Estimated by a model fitted to DFT

Within ML-predicted r2SCAN+rVV10, the hexagonal GaN(10-10)/BiTaO4(110) interface is found to have a work of interfacial separation of 1.47 J/m^2. Re(0001) on MgO(001) was studied in ML-predicted r2SCAN+rVV10 (remark: this method failed a lab check: a work of adhesion's change between two substrates), where its work of separation (WoS) equals 0.94 J/m^2. Within ML-predicted r2SCAN+rVV10, Pm-3m ScAl3(111) on Pm-3m NbO(100) is found to have a work of interfacial separation of 3.09 J/m^2. the YGe3(010)/CaIn2P2(10-12) interface was studied in ML-predicted r2SCAN+rVV10 (remark: this method failed a lab check: work of separation), where its work of interfacial separation equals 1.87 J/m^2. the MgI2(01-11)/SrP(10-10) interface was studied in ML-predicted r2SCAN+rVV10, where its work of interfacial separation equals 1.03 J/m^2. Fm-3m CdF2(111) on P63/mmc Na3As(0001) was studied in ML-predicted r2SCAN+rVV10, where its work of interfacial separation equals 0.77 J/m^2. the PtSn2(111)/ScAl3(110) interface was studied in ML-predicted r2SCAN+rVV10, where its work of interfacial separation equals 1.98 J/m^2. Within ML-predicted r2SCAN+rVV10, the BaAl2O4(0001)/InAs(111)A interface is found to have a work of interfacial separation of 0.99 J/m^2.